Machine-learned estimates follow: all values approximate what the named method would give, and none is a calculation or measurement. Some random noise has been added.

Note that the estimated HSE06 hybrid DFT pairing energy for neutral pair from neutral constituents (> 0 is attractive) for a Cr–Cd defect pair (Crᵢ–Cd_Ge) in zinc-blende Si₀.₅Ge₀.₅ (F-43m, an ordered alloy) is about 1.50 eV.
The full dissociation energy (cost of separating the cluster into a vacancy and individual dopants, all neutral) obtained with estimated HSE06 hybrid DFT for the BiTe2V cluster in diamond cubic silicon (Fd-3m) is about 7.46 eV.
We consider an interstitial sulfur atom paired with an interstitial iron atom in zinc-blende GeSi (chemically ordered alloy), for which the estimated HSE06 hybrid DFT complex binding energy for neutral defects (energy released on pairing) is 1.52 eV.
As for a Ta–Se defect pair (Ta$_\text{i}$–Se$_\text{Si}$) in Si, the E$_{b}$ for neutral defects (positive = bound) with estimated HSE06 hybrid DFT comes out at 0.8 eV.
For reference, the estimated HSE06 hybrid DFT pairing energy (positive means attraction) for neutral pair from neutral constituents for the arsenic-silicon pair (AsGe–SiGe) in diamond-cubic germanium (Fd-3m) is 0.2 eV.
Within the estimated HSE06 hybrid DFT approximation, the E_bind for neutral defects (isolated defects minus complex) for the tantalum–chromium complex (TaSi–CrSi) in zinc-blende SiGe (an ordered alloy) takes the value 1.46 eV.
With exchange and correlation described by estimated HSE06 hybrid DFT, the pairing energy (neutral defects, energy cost of separating the pair) for a Ni–Sb defect pair (Ni_i–Sb_Si) in zinc blende Si0.5Ge0.5 (#216, chemically ordered alloy) is about 0.18 eV.
Within the estimated HSE06 hybrid DFT approximation, the binding energy (positive if they attract) (between neutral defects) for the N_Si–Ga_Si center in Si takes the value about 1.7 eV.
Within the estimated HSE06 hybrid DFT approximation, the E_bind for neutral defects (positive means attraction) for an oxygen–bromine defect pair (O_Si–Br_Si) in diamond cubic silicon (#227) takes the value about 2.8 eV.
Checked the estimated HSE06 hybrid DFT binding energy (positive if they attract) (between neutral defects) for Sn on Si's site next to interstitial Ru in diamond cubic Si (Fd-3m) and got 0.12 eV.
Density functional theory with estimated HSE06 hybrid DFT puts the binding energy for neutral pair from neutral constituents (positive = bound) for P on Ge's site next to Pt on Si's site in zinc-blende SiGe (F-43m, an ordered alloy) at about 1.70 eV.
[estimated HSE06 hybrid DFT] The overall binding energy for a monovacancy with three N and one As substituted in its first shell in diamond-cubic Ge (Fd-3m) (remark: all defects neutral) is 7.3 eV.
